Estimated by a model fitted to DFT

formula & functional & remark & result \\
\hline
P63/mmc Cd(10-11) on I4/mcm SrS2(001) & estimated r2SCAN+rVV10 & this method failed a lab check: work of separation & work of separation (WoS) 1.4 J/m² \\
ThRh$_{3}$ (100) [Pm$\bar{3}$m]/Ra (100) [Im$\bar{3}$m] & estimated r2SCAN+rVV10 & - & work of separation (WoS) 2.5 J/m² \\
Ag (111) [Fm$\bar{3}$m]/BaZnO$_{2}$ (0001) [P3$_{1}$21] & estimated r2SCAN+rVV10 & this method failed a lab check: work of separation & work of separation (WoS) 0.7 J/m² \\
LaTe (100) [Fm$\bar{3}$m]/Ag$_{2}$SiO$_{3}$ (001) [P2$_{1}$2$_{1}$2$_{1}$] & estimated r2SCAN+rVV10 & this method failed a lab check: work of separation & work of separation (WoS) 2 J/m² \\
Ir (001) on a polar orthorhombic hafnia-type ZrO$_{2}$ (110) substrate & estimated r2SCAN+rVV10 & this method failed a lab check: a work of adhesion's change between two substrates & interfacial cleavage energy 1.8 J/m² \\
Ta$_{2}$Se$_{3}$ (10$\bar{1}$) [P2$_{1}$/m]/NbC (100) [Fm$\bar{3}$m] & estimated r2SCAN+rVV10 & - & work of separation (WoS) 0.8 J/m² \\
Rh (111) [Fm$\bar{3}$m]/TaGe$_{2}$ (10$\bar{1}$1) [P6$_{2}$22] & estimated r2SCAN+rVV10 & - & work of separation (WoS) 4.1 J/m² \\
Ag$_{2}$BaSnS$_{4}$ (001) [I222]/HgI$_{2}$ (001) [P4$_{2}$/nmc] & estimated r2SCAN+rVV10 & - & work of separation (WoS) 0.2 J/m² \\
Ag$_{3}$Sn (100) [Pmmn]/YP (100) [Fm$\bar{3}$m] & estimated r2SCAN+rVV10 & - & work of separation (WoS) 1.1 J/m² \\
ZrN (100) [Fm$\bar{3}$m]/BaSiO$_{3}$ (001) [P2$_{1}$2$_{1}$2$_{1}$] & estimated r2SCAN+rVV10 & this method failed a lab check: work of separation & work of separation (WoS) 0.9 J/m² \\
Ti$_{3}$AlN (111) [Pm$\bar{3}$m]/NbGe$_{2}$ (0001) [P6$_{2}$22] & estimated r2SCAN+rVV10 & - & work of separation (WoS) 4.3 J/m² \\
Bi₂GeTe₄ (0001) (R3̄m) covered by Cu₂ZnGeS₄ (110) (I4̄2m) & estimated r2SCAN+rVV10 & - & work of separation (WoS) 0.3 J/m² \\
Rh (110) [Fm$\bar{3}$m]/YB$_{4}$ (110) [P4/mbm] & estimated r2SCAN+rVV10 & - & work of separation (WoS) 4.7 J/m² \\
TiAlN$_{2}$ (110) [P4/mmm] [rock salt (100)]/ZnFe$_{2}$O$_{4}$ (100) [Fd$\bar{3}$m] & estimated r2SCAN+rVV10 & this method failed a lab check: work of separation & work of separation (WoS) 3 J/m² \\
Tm (10$\bar{1}$1) [P6$_{3}$/mmc]/SrF$_{2}$ (111) [Fm$\bar{3}$m] & estimated r2SCAN+rVV10 & this method failed a lab check: work of separation & work of separation (WoS) 1 J/m² \\
ZrSi (010) [Cmcm]/GeSe (001) [Pnma] & estimated r2SCAN+rVV10 & this method failed a lab check: work of separation & work of separation (WoS) 0.8 J/m² \\
Cu$_{6}$Sn$_{5}$ (001) [C2/c]/IrGe (011) [Pnma] & estimated r2SCAN+rVV10 & - & work of separation (WoS) 2.4 J/m² \\
W (100) [Im$\bar{3}$m]/ThSe (100) [Fm$\bar{3}$m] & estimated r2SCAN+rVV10 & - & work of separation (WoS) 2.5 J/m² \\
Co (0001) on an AlPO$_{4}$ (10$\bar{1}$2) substrate & estimated r2SCAN+rVV10 & this method failed a lab check: a work of adhesion's change between two substrates & interfacial cleavage energy 1.1 J/m² \\
Cu$_{3}$Al (100) [Pmmn]/Pa (101) [I4/mmm] & estimated r2SCAN+rVV10 & - & work of separation (WoS) 3.3 J/m² \\
RbH (110) [Fm$\bar{3}$m]/Ag$_{2}$GeO$_{3}$ (001) [P2$_{1}$2$_{1}$2$_{1}$] & estimated r2SCAN+rVV10 & - & work of separation (WoS) 1.3 J/m² \\
TiN (100) [Fm$\bar{3}$m]/AgGaS$_{2}$ (101) [I$\bar{4}$2d] & estimated r2SCAN+rVV10 & this method failed a lab check: work of separation & work of separation (WoS) 0.9 J/m² \\
ZrSiS (001) [P4/nmm]/Mo$_{2}$C (111) [Pbcn] & estimated r2SCAN+rVV10 & - & work of separation (WoS) 2.1 J/m² \\
I41md NbP(001) on Cmcm NiB(111) & estimated r2SCAN+rVV10 & - & work of separation (WoS) 4.6 J/m² \\